Surrogate-model predictions

At the surrogate r2SCAN+rVV10 level, P63/mmc MnAs(10-10) on I4/mcm W2B(101) shows a work of separation (WoS) of 2.97 J/m².

According to surrogate r2SCAN+rVV10, Cmcm NiB(010) on Pm-3m YPd3(111) has a work of separation (WoS) of 2.87 J/m².

At the surrogate r2SCAN+rVV10 level, the fcc Ag(111)/α-V₂C(110) interface shows a work of separation (WoS) of 2.91 J/m².

According to surrogate r2SCAN+rVV10, V(110) on VB(111) (CrB structure) (remark: this method has passed no lab check, and failed one on pairs that react) has an interfacial cleavage energy of 5.4 J/m².

According to surrogate r2SCAN+rVV10, Ti(0001) deposited on Ta-terminated Ta₂AlC(0001) (remark: this method has passed no lab check, and failed one on pairs that react) has an interfacial cleavage energy of 5.05 J/m².

At the surrogate r2SCAN+rVV10 level, the hexagonal Hf(0001)/cubic V₃Ge(111) interface shows a work of separation (WoS) of 4.2 J/m².

According to surrogate r2SCAN+rVV10, the cubic ScAl₃(110)/γ-AgI(110) interface (remark: this method failed a lab check: work of separation) has a work of separation (WoS) of 1.2 J/m².

At the surrogate r2SCAN+rVV10 level, Ag(111) deposited on ZnF₂(110) (remark: this method failed a lab check: a work of adhesion's change between two substrates) shows an interfacial cleavage energy of 0.59 J/m².

According to surrogate r2SCAN+rVV10, La(111) deposited on KBr(110) (remark: this method failed a lab check: a work of adhesion's change between two substrates) has an interfacial cleavage energy of 0.54 J/m².

At the surrogate r2SCAN+rVV10 level, the hexagonal Co(0001)/tetragonal Ba₂TiSi₂O₈(100) interface (remark: this method failed a lab check: work of separation) shows a work of separation (WoS) of 0.8 J/m².

At the surrogate r2SCAN+rVV10 level, the tetragonal W₂B(001)/TiO₂(100) [P4₂/mnm] interface (remark: this method failed a lab check: work of separation) shows a work of separation (WoS) of 2.35 J/m².

At the surrogate r2SCAN+rVV10 level, P63/mmc Ta4AlC3(0001) on Fm-3m HgPo(110) shows a work of separation (WoS) of 2.68 J/m².

According to surrogate r2SCAN+rVV10, the anti-ThCr2Si2-type Gd₂BiO₂(103)/orthorhombic MoO₃(100) interface (remark: this method failed a lab check: work of separation) has a work of separation (WoS) of 1.6 J/m².

At the surrogate r2SCAN+rVV10 level, Im-3m V(110) on Cmcm LaRh(010) shows a work of separation (WoS) of 2.84 J/m².

According to surrogate r2SCAN+rVV10, Im-3m K(110) on Fm-3m La(111) has a work of separation (WoS) of 0.58 J/m².

At the surrogate r2SCAN+rVV10 level, the bcc Cr(110)/trigonal Ni₂In₃(101̄0) interface shows a work of separation (WoS) of 3.18 J/m².

At the surrogate r2SCAN+rVV10 level, the TaN(101̄1) [P6̄2m]/cubic K₂Se(110) interface (remark: this method failed a lab check: work of separation) shows a work of separation (WoS) of 1.14 J/m².

According to surrogate r2SCAN+rVV10, Na(110) deposited on LiNbO₃(112̄0) (remark: this method failed a lab check: a work of adhesion's change between two substrates) has an interfacial cleavage energy of 0.99 J/m².

At the surrogate r2SCAN+rVV10 level, Ga(010) on MoB(112) (α-MoB structure) (remark: this method has passed no lab check, and failed one on pairs that react) shows an interfacial cleavage energy of 2.63 J/m².

According to surrogate r2SCAN+rVV10, the cubic V₃Si(100)/δ-NbN(100) interface has a work of separation (WoS) of 2.96 J/m².

At the surrogate r2SCAN+rVV10 level, the double perovskite Ca₃WO₆(101̄)/cubic CuBr(110) interface shows a work of separation (WoS) of 0.78 J/m².

According to surrogate r2SCAN+rVV10, the tetragonal Hf₃Te₂(001)/monoclinic NbSb₂(101̄) interface has a work of separation (WoS) of 0.41 J/m².

According to surrogate r2SCAN+rVV10, K(110) deposited on Ta-terminated tungsten carbide-type TaN(101̄1) (remark: this method has passed no lab check, and failed one on pairs that react) has an interfacial cleavage energy of 0.95 J/m².

At the surrogate r2SCAN+rVV10 level, Fm-3m HfB12(100) on Fd-3m HfMo2(100) shows a work of separation (WoS) of 6.43 J/m².

According to surrogate r2SCAN+rVV10, the rhombohedral Ti₅Al₂C₃(0001)/orthorhombic Pd₃S(111) interface has a work of separation (WoS) of 4.52 J/m².

At the surrogate r2SCAN+rVV10 level, the hexagonal Dy(0001)/cubic LaRh₂(111) interface shows a work of separation (WoS) of 2.83 J/m².

At the surrogate r2SCAN+rVV10 level, I41/a BaWO4(001) on Fm-3m KCl(100) shows a work of separation (WoS) of 0.31 J/m².

At the surrogate r2SCAN+rVV10 level, the tetragonal Pd₄S(100)/rhombohedral Ba₃As₂O₈(0001) interface (remark: this method failed a lab check: work of separation) shows a work of separation (WoS) of 0.98 J/m².

At the surrogate r2SCAN+rVV10 level, the B2 PrMg(110)/rock-salt KI(110) interface (remark: this method failed a lab check: work of separation) shows a work of separation (WoS) of 0.39 J/m².

According to surrogate r2SCAN+rVV10, the monoclinic HgCdO₂(111̄)/rhombohedral AlF₃(112̄0) interface has a work of separation (WoS) of 0.49 J/m².

According to surrogate r2SCAN+rVV10, the tetragonal BaSrTi₂O₆(110) [perovskite (100)]/cubic CoAl₂O₄(100) interface has a work of separation (WoS) of 2.31 J/m².

At the surrogate r2SCAN+rVV10 level, Pm-3m TiRe(111) on Cmcm Pd3S(001) shows a work of separation (WoS) of 4.53 J/m².